# Predictions of a model fitted to DFT for real and hypothetical materials (not simulated directly)

| compound | space group | case | functional | remark | result |
|---|---|---|---|---|---|
| ScCrSbIrBr$_{12}$ | R3m, #160 | - | ML-r2SCAN+U+rVV10 | - | effective hole mass 4 m0 |
| FeNi$_{6}$Se | P4/mmm, #123 | - | ML-HSE06 | - | predicted electronic band gap 0.0 eV |
| (001) C$_{14}$H$_{10}$F$_{2}$O$_{4}$S$_{2}$ surface | P$\bar{1}$, #2 | - | ML-r2SCAN+rVV10 | - | ionisation energy 5.7 eV |
| amorphous SnAlInO$_{x}$ (Sn:Al:In = 71:20:9) | - | - | ML-r2SCAN+rVV10 | a learned potential made the glass | mass density (ρ) 6.1 g/cm³ |
| Sc$_{5}$Zn$_{4}$AgIr$_{4}$ | P4/mmm, #123 | - | ML-r2SCAN | - | shear modulus 59 GPa |
| Sb3Ag on amorphous Al2O3 | - | - | ML-r2SCAN | a learned potential made the glass | ideal work of separation with unrelaxed surfaces 0.3 J/m² |
| RbAu$_{4}$Sn$_{6}$ | P$\bar{6}$m2, #187 | - | ML-r2SCAN | - | shear modulus 16 GPa |
| amorphous Sr47Ga37Mg16 oxide | - | - | an ML model of a learned potential | - | mass density (ρ) 4.2 g/cm³ |
| junction between BaTiO$_{3}$ and PbGe$_{0.5}$Ti$_{0.5}$O$_{3}$, pseudomorphic on KTaO$_{3}$(001) | - | - | an ML model of a dielectric-dependent hybrid + SOC | this method failed a lab check | valence-band offset (BaTiO$_{3}$ minus PbTi$_{0.5}$Ge$_{0.5}$O$_{3}$) -0.8 eV |
| amorphous MgAlTiO$_{x}$ (Mg:Al:Ti = 47:31:22) | - | - | ML-r2SCAN | a learned potential made the glass | ε(0) 13 |
| Pa3Co20B6 | Fm-3m | B migration by the vacancy mechanism, path: the easiest | ML-r2SCAN on a learned potential's paths | - | activation barrier for hopping 2.4 eV |
| amorphous FeHf (atomic ratio Fe:Hf = 90:10) | - | - | ML-r2SCAN | a learned potential made the glass | mass density (ρ) 8.7 g/cm³ |
| amorphous Ge–Se (47 at.% Ge and 53 at.% Se) | - | - | ML-r2SCAN | a learned potential made the glass | ε(0) 19 |
| La$_{8}$Gd$_{10}$HfO$_{29}$ | Cmcm, #63 | - | ML-r2SCAN | - | high-frequency dielectric constant ε$_{∞}$ 4.1 |
| amorphous Ge–Si–Te–Se (28 at.% Ge, 27 at.% Si, 8 at.% Te and 37 at.% Se) | - | - | ML-r2SCAN+rVV10 | a learned potential made the glass | tensile modulus 34 GPa |
| B1 BeO | - | N replacing O, growth conditions most conducive to defect formation | ML-r2SCAN with HSE06 band edges | further charges may be stable | midgap formation energy 0.6 eV |